In4RhNiSr2 (space group Amm2, no. 38) by ML-r²SCAN -> formation energy -0.5 eV per atom
Cu3Si (0 2 1) (space group Cmmm, no. 65) by ML-r²SCAN -> workfunction 4.7 eV
Nb5Te4(110)/ZnSe(110) interface by ML-r²SCAN+rVV10 (remark: this method failed a lab check) -> W_sep 0.3 J m-2
AlCa3Li3P3H6 (space group P1, no. 1) by ML-HSE -> predicted band gap 1.8 eV